1. Na4Sn3F10 (space group C2/c, #15): ML-r2SCAN + spin-orbit coupling valence-band spin-splitting strength αv 0.0000 eV Å
2. sodium nickel orthophosphate (space group Pnma, #62): ML-r2SCAN+U shifted to the HSE06 gap zero-frequency electronic refractive index 1.69
3. Ba3ZrPdO6 (space group C2/c, #15): ML-r2SCAN shifted to the HSE06 gap estimated energy difference ΔE (absorption onset minus band gap) 0.109 eV
4. Ca2Ti2In2O9(010) surface (space group Cm, #8), from the bulk band edges: ML-HSE06 conduction band minimum below the vacuum level 2.81 eV
5. ScGaMoO6(110) surface (space group P42nm, #102): ML-r²SCAN estimated Eg,surf 1.45 eV
6. double perovskite Ca2CoTaO6: ML-r2SCAN+U rate of change of the band gap with pressure 15 meV/GPa
7. CuPO2 (space group C2, #5): ML-r²SCAN abs(dh) 7.88 pC/N
8. Ca2Ta2O7 (space group R3): ML-r²SCAN IR intensity of the most intense mode 2883 km/mol